Estimates for ideal, clean interfaces

## MnAs(10-10) (P63/mmc) on a PdCoO2(0001) (R-3m) substrate
surrogate r2SCAN+rVV10 results
work of separation: 3.21 J m-2